Q: What does ML-DFT (r2SCAN) give for Sr2Sc6O11 (P42/mnm)?
A: The electronic permittivity by r2SCAN is 4.22.

Task: estimate the ML-r²SCAN+rVV10 result for the C10H8N14Zn(001) surface (P-1).
Answer: ionization energy 6.51 eV

Q: What does ML-hybrid DFT (HSE06) give for substitutional H on the Se site (HSe) in MgSnSe2 (R-3m) (remark: further charges may be stable)?
A: The transition level above valence band (+1/0) is 0.27 eV.

Q: What does ML-r²SCAN+rVV10 give for Mg5GaC3N8 (Pm)?
A: The plasma frequency is 1.56 eV.